Surrogate-model predictions

estimated hybrid DFT (HSE06) predicts that the C_S-Na_Mo associate in 2H-molybdenum disulphide (space group P63/mmc, No. 194) has an association energy for C_S^{×} + Na_Mo′ ⇌ (C_S-Na_Mo)′ (isolated defects minus complex) of 1.39 eV.
ML-hybrid DFT (HSE06) predicts that the Ga_Si-Cr_i associate in zinc-blende Si0.5Ge0.5 (an ordered alloy) has an association energy for Ga_Si′ + Cr_i^{•} ⇌ (Ga_Si-Cr_i)^{×} (isolated defects minus complex) of 0.48 eV.
ML-hybrid DFT (HSE06) predicts that the Si_O-O_i associate in polar orthorhombic hafnia (space group Pca21, No. 29) has an association energy for Si_O′′ + O_i′′ ⇌ (Si_O-O_i)′′′′ (isolated defects minus complex) of 0.25 eV.
ML-estimated hybrid DFT (HSE06) predicts that the Zr_Al-Cu_i associate in corundum (aluminum oxide) has an association energy for Zr_Al^{•} + Cu_i^{•••} ⇌ (Zr_Al-Cu_i)^{••••} (isolated defects minus complex) of -1.08 eV.
ML-predicted hybrid DFT (HSE06) predicts that the C_O-Hf_Zn associate in wurtzite zinc oxide (space group P63mc, No. 186) has an association energy for C_O^{×} + Hf_Zn^{••} ⇌ (C_O-Hf_Zn)^{••} (isolated defects minus complex) of 0.15 eV.
ML-estimated hybrid DFT (HSE06) predicts that the Si_C-Ni_i associate in carbon (space group Fd-3m, No. 227) has an association energy for neutral pair from neutral constituents (isolated defects minus complex) of 0.25 eV.
ML-estimated hybrid DFT (HSE06) predicts that Zn on Y's site next to a vacancy of Y in cubic Y2O3 (space group Ia-3) has an association energy for Zn_Y′ + v_Y^{×} ⇌ (Zn_Y-v_Y)′ (isolated defects minus complex) of 0.9 eV.
ML-predicted hybrid DFT (HSE06) predicts that the Cl_Si-Sn_Si associate in silicon-I has an association energy for Cl_Si^{×} + Sn_Si^{×} ⇌ (Cl_Si-Sn_Si)^{×} (isolated defects minus complex) of 0.49 eV.